Surrogate-model predictions

| Formula | Method | Remark | Ideal work of separation [J/m2] |
|---|---|---|---|
| Pm-3m LaSn3(111) on P63mc ZnO(0001)A | ML-r²SCAN+rVV10 | this method failed a lab check: work of separation | 2.54 |
| PdSi(101) [Pnma] with a Ru(10-10) [P6_3/mmc] overlayer | ML-r²SCAN+rVV10 | - | 3.92 |
| PrScO3(001) [Pnma] with a VB2(10-11) [P6/mmm] overlayer | ML-r²SCAN+rVV10 | this method failed a lab check: work of separation | 1.7 |
| SrVO3(110) (cubic perovskite type) covered by Sr(111) | ML-r²SCAN+rVV10 | this method has passed no lab check, and failed one on pairs that react | 1.51 |